Rough figures, taken from calculations and perturbed at random

wurtzite AlN [P63mc], Zn on Al's site next to a vacancy of N by approximate HSE06 hybrid DFT → binding energy (positive if they attract) (Zn_Al(-1) + v_N(0) → Zn_Al–v_N(-1)) 1.06 eV
rutile tin dioxide [P4_2/mnm], H_i-V_Sn by approximate HSE06 hybrid DFT (remark: the host may rearrange around v_Sn–H_i(0); v_Sn–H_i can rearrange into a lower defect; v_Sn(0) can rearrange into a lower defect; the host may rearrange around v_Sn(0); v_Sn can rearrange into a lower defect) → binding energy (positive if they attract) (between neutral defects) 3.34 eV
zinc-blende boron nitride, V_B-Be_B by approximate HSE06 hybrid DFT (remark: Be_B–v_B can rearrange into a lower defect) → binding energy (positive if they attract) (Fermi level at the valence band's top) 0.68 eV
monoclinic hafnia, Mg_Hf-F_O by approximate HSE06 hybrid DFT → binding energy (positive if they attract) (Fermi level at mid-gap) 0.93 eV
bixbyite In2O3 [Ia-3], Si on In's site next to Si on In's site by approximate HSE06 hybrid DFT → transition level above valence band (+3/+2) -0.16 eV
alpha-aluminum oxide, V_Al-Hf_Al by approximate HSE06 hybrid DFT → transition level above valence band (0/-1) 1.8 eV
orthorhombic yttrium fluoride [Pnma], interstitial palladium diffusion, neutral charge state by approximate r2SCAN meta-GGA → migration barrier (along [0 1 0]) 0.65 eV
hexagonal lanthana [P-3m1], Y_La-Al_La by approximate HSE06 hybrid DFT → transition level above valence band (0/-1) 5.29 eV
tetragonal SrTiO3 [I4/mcm], Na on Sr's site next to a vacancy of Sr by approximate HSE06 hybrid DFT (remark: sensitive to the host's soft mode; the perfect host can distort, which the reference lacks; the host may rearrange around Na_Sr–v_Sr(0); the host may rearrange around v_Sr(0)) → binding energy (positive if they attract) (Na_Sr(-1) + v_Sr(0) + h⁺ → Na_Sr–v_Sr(0)) 0.84 eV
cubic yttria [Ia-3], V_O-F_O by approximate HSE06 hybrid DFT (remark: at or just beyond a band edge in HSE06) → transition level above valence band (-2/-3) 6.4 eV
zinc-blende AlAs [F-43m], vacancy of Al next to a vacancy of As by approximate HSE06 hybrid DFT → transition level below conduction band (0/-2) 0.94 eV
cubic boron arsenide [F-43m], Si_As-C_As by approximate HSE06 hybrid DFT → binding energy (positive if they attract) (Fermi level at mid-gap) -0.59 eV
zinc-blende GaP [F-43m], Te on P's site next to a vacancy of P by approximate HSE06 hybrid DFT (remark: Te_P–v_P can rearrange into a lower defect) → transition level above valence band (+2/0) 0.95 eV
Ti [P63/mmc], Zr migration by the vacancy mechanism, hcp, on Ti's site, paired with a vacancy of Ti by approximate r2SCAN meta-GGA → migration barrier (in all three dimensions) 1.18 eV
C [Fd-3m], P on C's site next to S on C's site by approximate HSE06 hybrid DFT (remark: P_C–S_C(+3) may not be converged) → transition level above valence band (+3/+2) 1.1 eV
HZO (HfZrO4) [Pc], Sr_Hf-Sc_Hf, compositionally ordered alloy by approximate HSE06 hybrid DFT → transition level above valence band (0/-1) 0.98 eV
2H-molybdenum disulphide [P6_3/mmc], Cl_S-Cl_S by approximate HSE06 hybrid DFT (remark: Cl_S–Cl_S(+2) has its parts in two layers) → transition level above valence band (+2/+1) 0.89 eV
gallium nitride (GaN), N_i-N_i by approximate HSE06 hybrid DFT → transition level above valence band (+1/0) 2.23 eV
4H-SiC [P63mc], Mg on Si's site next to a vacancy of C by approximate HSE06 hybrid DFT → binding energy (positive if they attract) (Mg_Si(-2) + v_C(0) → Mg_Si–v_C(-2)) 1.19 eV
tungstenite (tungsten disulfide) [P6_3/mmc], O_S-Mo_W by approximate HSE06 hybrid DFT → binding energy (positive if they attract) (Fermi level at mid-gap) -0.01 eV
monoclinic gallium(III) oxide, F_O-Cl_O by approximate HSE06 hybrid DFT (remark: the host may rearrange around Cl_O–F_O(0); at or just beyond a band edge in HSE06) → transition level above valence band (+2/0) 4.46 eV
silicon (Si), Cl_i-Bi_Si by approximate HSE06 hybrid DFT → binding energy (positive if they attract) (Bi_Si(0) + Cl_i(0) → Bi_Si–Cl_i(0)) 0.43 eV
wurtzite ZnO [P63mc], Li on Zn's site next to Mg on Zn's site by approximate HSE06 hybrid DFT → transition level above valence band (0/-1) -0.04 eV
monoclinic zirconium dioxide [P2_1/c], Ti_Zr-C_O by approximate HSE06 hybrid DFT → transition level above valence band (+2/-2) 2.99 eV
rhombohedral LAO, V_La-Ca_La by approximate HSE06 hybrid DFT (remark: the host may rearrange around Ca_La–v_La(+1); a lower state of Ca_La–v_La(+1) may be missing; the host may rearrange around Ca_La–v_La(0)) → transition level above valence band (+1/0) 0.39 eV
anatase titanium dioxide [I4_1/amd], N_O-Al_Ti by approximate HSE06 hybrid DFT → binding energy (positive if they attract) (Al_Ti(-1) + N_O(+5) → Al_Ti–N_O(+4)) 0.84 eV
beta-silicon nitride [P6_3/m], V_Si-V_N by approximate HSE06 hybrid DFT (remark: v_Si can rearrange into a lower defect) → binding energy (positive if they attract) (v_N(+1) + v_Si(-2) → v_N–v_Si(-1)) 3.86 eV
HfSiO4 [I41/amd], Ta migration by the interstitial mechanism, zircon-type, charge +2, unpaired electrons: 1 by approximate HSE06 hybrid DFT → migration barrier (along [0 0 1]) 0.03 eV
IGZO (InGaZnO4) [P2/m], Sn_Ga-Si_Ga, compositionally ordered alloy by approximate HSE06 hybrid DFT → binding energy (positive if they attract) (between neutral defects) -0.46 eV
zinc-blende ZnS [F-43m], vacancy of Zn next to interstitial H by approximate HSE06 hybrid DFT → binding energy (positive if they attract) (Fermi level at the conduction band's bottom) -0.04 eV
rhombohedral lithium tantalate [R3c], interstitial fluorine diffusion, 1- charge state by approximate r2SCAN meta-GGA → migration barrier (in all three dimensions) 0.53 eV
zinc telluride (ZnTe), interstitial arsenic diffusion, 1+ charge state by approximate r2SCAN meta-GGA → migration barrier (in all three dimensions) 0.36 eV